crystalline AlNi–amorphous Al₂O₃ interface, with 2 interfacial O atoms per nm² by ML-DFT (r2SCAN) (remark: a learned potential made the glass) -> work of separation with slabs frozen at the interface geometry 2.49 J m⁻²
largely disordered PdZr–amorphous HfO₂ interface, with 2 interfacial O atoms per nm² by ML-DFT (r2SCAN) (remark: a learned potential made the glass) -> work of separation with slabs frozen at the interface geometry 3.93 J m⁻²
crystalline TaTiN₂–amorphous HfO₂ interface, with 7 interfacial O atoms per nm² by ML-DFT (r2SCAN) (remark: a learned potential made the glass) -> work of separation with slabs frozen at the interface geometry 4.74 J m⁻²
crystalline Ag₃Re–amorphous HfO₂ interface by ML-DFT (r2SCAN) (remark: a learned potential made the glass) -> work of separation with slabs frozen at the interface geometry 0.85 J m⁻²
In–amorphous Al₂O₃ interface by ML-DFT (r2SCAN) (remark: a learned potential made the glass) -> work of separation with slabs frozen at the interface geometry 0.38 J m⁻²
PtZr–amorphous HfO₂ interface by ML-DFT (r2SCAN) (remark: a learned potential made the glass) -> work of separation with slabs frozen at the interface geometry 3.24 J m⁻²
Be3W on amorphous ZrO2 by ML-DFT (r2SCAN) (remark: a learned potential made the glass) -> work of separation with slabs frozen at the interface geometry 3.41 J m⁻²
Mg₃Ti–amorphous HfSiO₄ interface by ML-DFT (r2SCAN) (remark: a learned potential made the glass) -> work of separation with slabs frozen at the interface geometry 1.44 J m⁻²
crystalline Ta3ScN4 on amorphous HfO2 with 2 O/nm² between them by ML-DFT (r2SCAN) (remark: a learned potential made the glass) -> work of separation with slabs frozen at the interface geometry 3.70 J m⁻²
crystalline Ir₃Os–amorphous ZrO₂ interface, with 2 interfacial O atoms per nm² by ML-DFT (r2SCAN) (remark: a learned potential made the glass) -> work of separation with slabs frozen at the interface geometry 1.87 J m⁻²
crystalline W3Lu on amorphous HfO2 by ML-DFT (r2SCAN) (remark: a learned potential made the glass) -> work of separation with slabs frozen at the interface geometry 3.79 J m⁻²
crystalline Mo₃Ir–amorphous Al₂O₃ interface, with 4.5 interfacial O atoms per nm² by ML-DFT (r2SCAN) (remark: a learned potential made the glass) -> work of separation with slabs frozen at the interface geometry 2.20 J m⁻²
CdMn–amorphous Al₂O₃ interface, with 2 interfacial O atoms per nm² by ML-DFT (r2SCAN) (remark: a learned potential made the glass) -> work of separation with slabs frozen at the interface geometry 1.44 J m⁻²
IrTa–amorphous Al₂O₃ interface, with 7 interfacial O atoms per nm² by ML-DFT (r2SCAN) (remark: a learned potential made the glass) -> work of separation with slabs frozen at the interface geometry 2.44 J m⁻²
largely disordered Lu₃Nb–amorphous HfSiO₄ interface by ML-DFT (r2SCAN) (remark: a learned potential made the glass) -> work of separation with slabs frozen at the interface geometry 3.92 J m⁻²
Nb3Al on amorphous HfO2 by ML-DFT (r2SCAN) (remark: a learned potential made the glass) -> work of separation with slabs frozen at the interface geometry 2.47 J m⁻²
AlSb–amorphous ZrO₂ interface by ML-DFT (r2SCAN) (remark: a learned potential made the glass) -> work of separation with slabs frozen at the interface geometry 1.94 J m⁻²
crystalline WZn–amorphous HfO₂ interface, with 2 interfacial O atoms per nm² by ML-DFT (r2SCAN) (remark: a learned potential made the glass) -> work of separation with slabs frozen at the interface geometry 2.79 J m⁻²
BaTl–amorphous ZrO₂ interface by ML-DFT (r2SCAN) (remark: a learned potential made the glass) -> work of separation with slabs frozen at the interface geometry 2.21 J m⁻²
Nb3Ta on amorphous Al2O3 with 4.5 O/nm² between them by ML-DFT (r2SCAN) (remark: a learned potential made the glass) -> work of separation with slabs frozen at the interface geometry 2.44 J m⁻²
W₃Al–amorphous ZrO₂ interface by ML-DFT (r2SCAN) (remark: a learned potential made the glass) -> work of separation with slabs frozen at the interface geometry 2.66 J m⁻²
crystalline TaZrN₂–amorphous SiO₂ interface by ML-DFT (r2SCAN) (remark: a learned potential made the glass) -> work of separation with slabs frozen at the interface geometry 0.64 J m⁻²
La3Ga on amorphous SiO2 by ML-DFT (r2SCAN) (remark: a learned potential made the glass) -> work of separation with slabs frozen at the interface geometry 2.69 J m⁻²
Sr₃Si–amorphous HfO₂ interface by ML-DFT (r2SCAN) (remark: a learned potential made the glass) -> work of separation with slabs frozen at the interface geometry 2.63 J m⁻²